Rough figures, taken from calculations and perturbed at random.

Applied to Ge on La's site next to N on O's site in hexagonal La2O3 (P-3m1), approximate HSE06 hybrid DFT gives the binding energy of the complex (positive if bound) for neutral pair from neutral constituents as 2.69 eV.
For the binding energy of the complex (positive if bound) for neutral pair from neutral constituents for the Mg_Ti–H_i complex in rutile (O2Ti) (remark: sensitive to the host's soft mode), the approximate HSE06 hybrid DFT value is 2.30 eV.
For Sc on Si's site next to Si on C's site in 4H-SiC (P63mc), we find the approximate HSE06 hybrid DFT binding energy of the complex (positive if bound) for neutral pair from neutral constituents to be 0.44 eV.
Question: For the Mg_Hf–Mg_Hf complex in HfO4Zr (Pc, ordered alloy structure) (remark: the host may rearrange around Mg_Hf–Mg_Hf(0); the host may rearrange around Mg_Hf(0)), what is the binding energy of the complex (positive if bound) for neutral pair from neutral constituents in approximate HSE06 hybrid DFT? Answer: 1.9 eV.
Within approximate HSE06 hybrid DFT, the binding energy of the complex (positive if bound) for neutral pair from neutral constituents for the Al_Si–C_Si complex in 4H-CSi (P63mc) comes to about 0.3 eV.
As for Mg on Ga's site next to Si on Ga's site in β-Ga2O3 (C2/m), the binding energy of the complex (positive if bound) for neutral pair from neutral constituents with approximate HSE06 hybrid DFT comes out at about 4.0 eV.
Checked the approximate HSE06 hybrid DFT binding energy of the complex (positive if bound) for neutral pair from neutral constituents for the As_Ge–P_Ge complex in alpha-Ge and got 0.21 eV.
The approximate HSE06 hybrid DFT data give the binding energy of the complex (positive if bound) for neutral pair from neutral constituents for Al on Zr's site next to W on Hf's site in HfZrO4 (Pc, an ordered alloy) as 3.18 eV.
Based on approximate HSE06 hybrid DFT, the binding energy of the complex (positive if bound) for neutral pair from neutral constituents for the Al_C–S_C complex in diamond (C) is estimated at 4.18 eV.
The value we adopt for the approximate HSE06 hybrid DFT binding energy of the complex (positive if bound) for neutral pair from neutral constituents of F on O's site next to a vacancy of Zn in wurtzite ZnO (P63mc) is about 3.52 eV.
